Output of a DFT surrogate for known or invented materials (not simulated directly)

Crystal; Space group; Case; Functional; Formation enthalpy [eV]
BeIn2Ga4GeN8; P-4, No. 81; neutral nitrogen vacancy (V_{N}), N-rich conditions; ML-r²SCAN; 2.04